Properties predicted by machine learning for real and hypothetical materials.

We ran ML-DFT (r2SCAN) on Nd2MnLi (I4/mmm) and found that its mass density is 5.44 g/cc.

We ran ML-DFT (r2SCAN) on HfSi2SnMoIr2 (C2) and found that its smallest principal plasma frequency is 1.29 eV.

When CsK2Na3Mo3Se12 (P-1) is calculated with ML-r²SCAN+rVV10 shifted to the HSE06 gap, the predicted onset energy in excess of the band gap Eg is 0.102 eV.

We ran ML-r²SCAN+SOC on NaCa2AsCl8 (P2/m) and found that its SOC-induced spin-splitting parameter α (conduction band) is 0.0000 eV Å.

When GaInPd (F-43m) is calculated with ML-DFT (r2SCAN), the intensity reflection coefficient at 550 nm is 59.4 %.

When IrSe2 (Cmcm) is calculated with ML-r²SCAN+rVV10, the imaginary part of the dielectric constant due to interband transitions at 0.5 eV is 14.9.

We ran ML-DFT (r2SCAN) on RhPd2V4 (C2/m) and found that its intensity reflection coefficient at 450 nm is 59.9 %.

When PtMg2Sc (F-43m) is calculated with ML-DFT (r2SCAN), the spin-orbit-corrected cohesive energy E_coh is 3.77 eV/atom.

When Rh(111) on SiC(11−20) (4H structure) is calculated with ML-r²SCAN+rVV10 (remark: this method failed a lab check), the Wad (capped at 2γ_metal) is 3.57 J/m^2.

We ran ML-DFT (r2SCAN) on RuSeS (P2_13) and found that its highest thickness-shear piezoelectric coupling K² is 0.0 %.

We ran ML-DFT (r2SCAN) on CuNbTi2 (P31c) and found that its 12 component of the elastic stiffness tensor in Voigt notation is 114 GPa.

We ran ML-r²SCAN+U on Rh2SbO6P (Pnma) and found that its average volume per atom is 12.5 Å3/atom.

We ran ML-r²SCAN+U on V2EuO6 (Pnma) and found that its magnon bandwidth W is 1.73 meV.

We ran ML-DFT (r2SCAN) on Fe2EuCaSi3N (P4/mbm) and found that its energy of the lowest plasmon mode is 16.0 eV.

When Cr2Y2O7 (C2/m) is calculated with ML-r²SCAN+U, the elastic modulus (E) is 115 GPa.

When interstitial H in Na4AgCl5 (I4/m) is calculated with ML-r²SCAN+rVV10, against HSE06's band edges, the depth of the deepest CTL from the closest band edge is 2.03 eV.